Approximate values: calculated results with some random noise added.

Evaluating the change in the band offsets of In₀.₂₅Ga₀.₇₅N relative to GaN for phosphorus substituted for nitrogen at the interface of In₀.₂₅Ga₀.₇₅N grown on GaN(0001) (2.85 × 10¹⁴ atoms per square centimeter) with approximate HSE06 gives -0.16 eV.
The approximate r²SCAN (Ansatz, relaxing) functional places the grain boundary segregation energy per defect for a Σ3 twist (110) grain boundary in Mo with O in hole 1 and O in hole 2 and O for its roomy atom at -1.72 eV.
The approximate r²SCAN functional places the partition energy ΔE_part (Si₀.₅Ge₀.₅ − Si) for As in place of Ge or Si at the interface of Si0.5Ge0.5 on Si(110) (1.19×10¹⁴ per cm²) (remark: the alloy is an ordered stand-in) at -0.02 eV.
Estimated transition level ε(0/-) measured from the VBM for the Re_W-Cl_Se complex in 2H-WSe₂ (remark: at or just beyond a band edge in HSE06) (approximate HSE06): 1.19 eV.
Note that the approximate HSE06 binding energy of the complex (C_N′ + O_N× → (C_N–O_N)′, positive means attraction) for the O_N-C_N complex in beta-Si₃N₄ (P6₃/m) (remark: C_N–O_N(-1) has rearranged away from the named sites; the host may rearrange around C_N–O_N(-1); the host may rearrange around O_N(0)) is 0.27 eV.
The approximate r²SCAN value of the grain boundary segregation energy per defect for a Σ27(115) grain boundary in Co with substitutional B at the tight site is -1.6 eV.
For the Hᵢ-C_Ga complex in wurtzite GaN, the approximate HSE06 binding energy of the complex (Fermi energy at the valence band edge, positive means attraction) is about 1.5 eV.
